At the ML-DFT (r2SCAN) level, Cs2V2NiAsPO12 (P2_1/c) shows a hole density of states mass of 14.2 m_e.